Surrogate-model predictions

According to estimated HSE06, Li_i–Zr_Al in sapphire (aluminium oxide) has a binding energy (positive if they attract) (Zr_Al(-1) + Li_i(-1) → Zr_Al–Li_i(-2)) of 1.47 eV.

At the surrogate HSE06 level, Mg on Si's site next to interstitial F in 4H-SiC in P63mc shows a binding energy (positive if they attract) (between neutral defects) of 3.21 eV.

According to ML-estimated HSE06, O_i–Cl_i in silicon has a binding energy (positive if they attract) (Cl_i(+1) + O_i(0) → Cl_i–O_i(+1)) of 0.72 eV.

At the ML-predicted HSE06 level, Ta_Hf–Re_Hf in monoclinic hafnium dioxide shows a binding energy (positive if they attract) (between neutral defects) of 0.22 eV.